Machine-learning estimates, not calculations

Q: What does surrogate r2SCAN+rVV10 give for cubic YIr2(111) on top of tetragonal CdZnTe2(100) [zincblende (110)] (remark: this method failed a lab check: work of separation)?
A: The work per unit area to separate the interface into two free surfaces is 1.83 J/m2.

Q: What does surrogate r2SCAN+rVV10 give for Ni(001)/InTaO4(010) (remark: this method failed a lab check: a work of adhesion's change between two substrates)?
A: The reversible work per unit area to separate the interface into two free surfaces is 1.94 J/m2.

Task: estimate the surrogate r2SCAN+rVV10 result for Os(0001)/NiGe(011) (remark: this method has passed no lab check, and failed one on pairs that react).
Answer: reversible work per unit area to separate the interface into two free surfaces 3.06 J/m2

Q: What does surrogate r2SCAN+rVV10 give for cubic Li2AgSb(110) on top of rock-salt NaH(100)?
A: The work per unit area to separate the interface into two free surfaces is 0.47 J/m2.

Task: estimate the surrogate r2SCAN+rVV10 result for cubic Mg2Ge(110) on top of zircon-type HfSiO4(101).
Answer: work per unit area to separate the interface into two free surfaces 1.56 J/m2

Q: What does surrogate r2SCAN+rVV10 give for R-3m Bi4Se3(0001) on P-3m1 SrZn2P2(0001) (remark: this method failed a lab check: work of separation)?
A: The work per unit area to separate the interface into two free surfaces is 0.58 J/m2.

Q: What does surrogate r2SCAN+rVV10 give for P63/mmc CaIn2P2(0001) on F-43m CdS(111)A?
A: The work per unit area to separate the interface into two free surfaces is 1.06 J/m2.

Task: estimate the surrogate r2SCAN+rVV10 result for Pm-3m YZn(110) on Pbcn FeAl3Si2(110).
Answer: work per unit area to separate the interface into two free surfaces 2.53 J/m2

Q: What does surrogate r2SCAN+rVV10 give for orthorhombic CaTi2O4(021) on top of tetragonal TaAs(103)?
A: The work per unit area to separate the interface into two free surfaces is 2.45 J/m2.

Task: estimate the surrogate r2SCAN+rVV10 result for hexagonal WN(10-10) on top of orthorhombic Sc2Se3(001) (remark: this method failed a lab check: work of separation).
Answer: work per unit area to separate the interface into two free surfaces 0.61 J/m2

Task: estimate the surrogate r2SCAN+rVV10 result for Pm-3m YbHg(110) on Pnma YFeO3(100) (remark: this method failed a lab check: work of separation).
Answer: work per unit area to separate the interface into two free surfaces 2.06 J/m2

Q: What does surrogate r2SCAN+rVV10 give for cubic ScAl3(110) on top of tetragonal CuInS2(101) (remark: this method failed a lab check: work of separation)?
A: The work per unit area to separate the interface into two free surfaces is 1.7 J/m2.

Q: What does surrogate r2SCAN+rVV10 give for I4/mmm In(110) on Pm-3m CoAl(110)?
A: The work per unit area to separate the interface into two free surfaces is 2.24 J/m2.

Task: estimate the surrogate r2SCAN+rVV10 result for Pm-3m ScPd3(100) on Ibam V6Si5(010).
Answer: work per unit area to separate the interface into two free surfaces 3.87 J/m2

Q: What does surrogate r2SCAN+rVV10 give for P6/mmm ZrB2(0001) on R-3c LaAlO3(01-12) (remark: this method failed a lab check: work of separation)?
A: The work per unit area to separate the interface into two free surfaces is 1.97 J/m2.

Task: estimate the surrogate r2SCAN+rVV10 result for I4/mmm TiH2(112) on Pnma Ni2Si(001).
Answer: work per unit area to separate the interface into two free surfaces 2.95 J/m2